Compound & Symmetry & Case & Theory & VBM depth below vacuum [eV] \\
\hline
YCoF$_6$ (11$\bar{2}$0) surface & #148 & from the bulk band edges & ML-r²SCAN & 9.51 \\
WSeO$_6$ (100) surface & #38 & from the bulk band edges & ML-r²SCAN & 8.98 \\
Tl$_2$Sr$_2$TiNb$_2$O$_{10}$ (010) surface & #42 & from the bulk band edges & ML-HSE06 & 5.85 \\
Ba$_3$ZrSeS$_4$ (212) surface & #2 & from the bulk band edges & ML-HSE06 & 4.96 \\
spinel nickel chromite (100) surface & #227 & from the bulk band edges & ML-HSE06 & 6.12 \\
BAgO$_2$ (11$\bar{2}$0) surface & #166 & from the bulk band edges & ML-r²SCAN & 5.28 \\
Be2Si & Fm-3m & (331) surface, from the bulk band edges & ML-HSE06 & 4.47 \\
seleninyl fluoride (001) surface & #4 & from the bulk band edges & ML-HSE06 & 9.31 \\
B$_3$AlP$_4$ (102) surface & #121 & from the bulk band edges & ML-HSE06 & 5.77 \\
lead tellurate (100) surface & #14 & from the bulk band edges & ML-HSE06 & 6.35 \\
nickel ferrite (111) surface & #227 & from the bulk band edges & ML-r²SCAN & 4.75 \\
LaAl3O6 & C2/c & (11-2) surface, from the bulk band edges & ML-r²SCAN & 7.12 \\
Cs1 O12 Se2 Ta3(0001) slab & P$\bar{3}$m1, no. 164 & from the bulk band edges & ML-HSE06 & 6.39 \\
AgMgVO4 & Cmcm & (023) surface, from the bulk band edges & ML-r²SCAN & 6.69 \\
Ba$_2$PbHfO$_6$ (110) surface & #225 & from the bulk band edges & ML-r²SCAN & 6.56 \\
TlCaBr3 & Cmcm & (151) surface, from the bulk band edges & ML-HSE06 & 6.99 \\
C17H15N3S2 & P-1 & (112) surface, from the bulk band edges & ML-HSE06 & 5.76 \\
Zn$_2$SiS$_2$ (010) surface & #8 & from the bulk band edges & ML-HSE06 & 5.64 \\
CaMgSbF (111) surface & #129 & from the bulk band edges & ML-HSE06 & 4.14 \\
SrZnSn$_5$ (110) surface & #9 & from the bulk band edges & ML-r²SCAN & 4.15 \\
malayaite (CaSnSiO$_5$) & - & (100)-oriented surface, from the bulk band edges & ML-r²SCAN & 7.21 \\
SbS$_2$ (101) surface & #12 & from the bulk band edges & ML-r2SCAN+rVV10 & 5.35 \\
Tl$_2$EuGeS$_4$ (110) surface & #121 & from the bulk band edges & ML-HSE06 & 4.35 \\
Mg7Be8GaS16 & P2 & (10-1) surface, from the bulk band edges & ML-r²SCAN & 4.58 \\